Estimates, from a fitted model

# ML-estimated rigidity modulus [GPa]; ML-estimated thermal conductivity [W/(m K)]
SnNiS3 = 28.0 2.67
SrNd2Al2S7 = 32.1 0.94
ScZr6SiS4 = 71 6.9
Ge2O = 26.6 9.3
BiB2O5 = 36.4 3.12
Zr3Si0.6Ge0.4C2 = 119 22.4
NdTaTe5Pd = 18.8 1.01
Yb0.95In0.05CrO3 (#62) = 96 4.45